Crystal & Symmetry & System & Functional & Lattice thermal conductivity [W/m·K] \\
\hline
Y$_2$ZnSe$_4$ & No. 62 & T = 300 K & ML-r2SCAN & 2.98 \\
Ca$_{12}$La$_3$YIn$_4$S$_{24}$ & No. 14 & T = 300 K & ML-r2SCAN+rVV10 & 1.35 \\
Ba$_2$ZnSi$_6$O$_{12}$N$_2$ & No. 147 & T = 300 K & ML-r2SCAN & 3.29 \\
Sr$_3$MgTiO$_6$ & No. 167 & T = 300 K & ML-r2SCAN & 4.4 \\
Fr3La(PO4)2 & P-3m1 & at 300 K & ML-r2SCAN & 0.88 \\
FeAlSnO$_5$ & No. 36 & T = 300 K & ML-r2SCAN+U & 13.8 \\
Ca$_5$Nb$_4$O$_{15}$ & No. 165 & T = 300 K & ML-r2SCAN & 2.52 \\
HgMgO$_2$ & No. 166 & T = 300 K & ML-r2SCAN & 21.8 \\
Ca$_2$CuFeO$_3$S & No. 129 & T = 300 K & ML-r2SCAN & 2.37 \\
Sr$_2$Fe$_3$O$_8$ & No. 2 & T = 300 K & ML-r2SCAN+U & 4.6 \\
Sr$_2$CdAsP & No. 11 & T = 300 K & ML-r2SCAN+rVV10 & 2.04 \\
GaBS$_3$ & No. 162 & T = 300 K & ML-r2SCAN+rVV10 & 5.1 \\
SrInGaO$_4$ & No. 74 & T = 300 K & ML-r2SCAN & 6.2 \\
LiLuPb$_2$O$_6$ & No. 139 & T = 300 K & ML-r2SCAN & 2.71 \\
SrMgTiAl$_4$SiN$_8$ & No. 2 & T = 300 K & ML-r2SCAN+rVV10 & 14.9 \\
Rb10SrSn12 & I-43m & at 300 K & ML-r2SCAN & 0.37 \\